Output of a DFT surrogate for real and hypothetical materials (not first-principles results)

When CaSi2O5 (#15) (for T = 300 K) is calculated with ML-r2SCAN, the lattice contribution to thermal conductivity in the isotopically pure limit is 11 W/(m·K). We ran ML-r2SCAN on GdCsO2 (#194) and found that its lattice contribution to the thermal conductivity at 300 K (directional average, single isotope per element, r2SCAN + BTE) is 6 W/(m·K). We ran ML-r2SCAN on RaGe6N8 (#44) (for T = 300 K) and found that its lattice contribution to thermal conductivity in the isotopically pure limit is 12 W/(m·K). We ran ML-r2SCAN on NbTiLiO5 (#62) and found that its lattice contribution to the thermal conductivity at 300 K (directional average, single isotope per element, r2SCAN + BTE) is 4 W/(m·K). When AuSrAgO4 (#74) (for T = 300 K) is calculated with ML-r²SCAN+U, the lattice contribution to thermal conductivity in the isotopically pure limit is 3.0 W/(m·K). When InHfPSe6 (P21/m) is calculated with ML-r²SCAN+rVV10, the lattice contribution to the thermal conductivity at 300 K (directional average, single isotope per element, r2SCAN + BTE) is 1.0 W/(m·K). We ran ML-r²SCAN+rVV10 on Ca15Se3S8O4 (#25) (for T = 300 K) and found that its lattice contribution to thermal conductivity in the isotopically pure limit is 4 W/(m·K). We ran ML-r2SCAN on In2WO7 (I4/m) and found that its lattice contribution to the thermal conductivity at 300 K (directional average, single isotope per element, r2SCAN + BTE) is 3.1 W/(m·K). When Cu2GeS3 (#43) is calculated with ML-r²SCAN+rVV10, the lattice contribution to the thermal conductivity at 300 K (directional average, single isotope per element, r2SCAN + BTE) is 6 W/(m·K). We ran ML-r²SCAN+rVV10 on CdY2S4 (#227) (for T = 300 K) and found that its lattice contribution to thermal conductivity in the isotopically pure limit is 6 W/(m·K). We ran ML-r2SCAN on V2BaF12 (#203) (for T = 300 K) and found that its lattice contribution to thermal conductivity in the isotopically pure limit is 0.7 W/(m·K). We ran ML-r2SCAN on Al2GaTlTe5 (#33) (temperature: 300) and found that its lattice contribution to the thermal conductivity at 300 K (directional average, single isotope per element, r2SCAN + BTE) is 0.4 W/(m·K). When C12H10MnN4O10 (#15) is calculated with ML-r2SCAN, the lattice contribution to the thermal conductivity at 300 K (directional average, single isotope per element, r2SCAN + BTE) is 1.8 W/(m·K). When Mn21Zr8Ba3Se5S35 (#8) (for T = 300 K) is calculated with ML-r²SCAN+rVV10, the lattice contribution to thermal conductivity in the isotopically pure limit is 1.1 W/(m·K). We ran ML-r²SCAN+rVV10 on CdCl2 (#164) (temperature: 300) and found that its lattice contribution to the thermal conductivity at 300 K (directional average, single isotope per element, r2SCAN + BTE) is 2.8 W/(m·K). When LaK2Sb4O12Cl (#148) is calculated with ML-r²SCAN+rVV10, the lattice contribution to the thermal conductivity at 300 K (directional average, single isotope per element, r2SCAN + BTE) is 4 W/(m·K). We ran ML-r2SCAN on Al3CuO5 (#173) (for T = 300 K) and found that its lattice contribution to thermal conductivity in the isotopically pure limit is 11 W/(m·K). We ran ML-r2SCAN on Cu2Ga2TeS3 (C2) (at 300 K) and found that its lattice contribution to thermal conductivity in the isotopically pure limit is 8 W/(m·K). When Mg11Ca6F34 (#2) is calculated with ML-r2SCAN, the lattice contribution to the thermal conductivity at 300 K (directional average, single isotope per element, r2SCAN + BTE) is 3.1 W/(m·K). We ran ML-r2SCAN on perovskite RhTmO3 (for T = 300 K) and found that its lattice contribution to thermal conductivity in the isotopically pure limit is 5 W/(m·K). We ran ML-r²SCAN+rVV10 on Ga2In3Al6BP12 (#1) (for T = 300 K) and found that its lattice contribution to thermal conductivity in the isotopically pure limit is 23 W/(m·K). We ran ML-r2SCAN on BiErO3 (R3c) and found that its lattice contribution to the thermal conductivity at 300 K (directional average, single isotope per element, r2SCAN + BTE) is 3 W/(m·K). We ran ML-r2SCAN on ordered Mg0.5Zn0.5Se0.5S0.5 (#156) and found that its lattice contribution to the thermal conductivity at 300 K (directional average, single isotope per element, r2SCAN + BTE) is 17 W/(m·K). We ran ML-r²SCAN+U on BaNi2(TaO4)2 (R-3) (at 300 K) and found that its lattice contribution to thermal conductivity in the isotopically pure limit is 4 W/(m·K).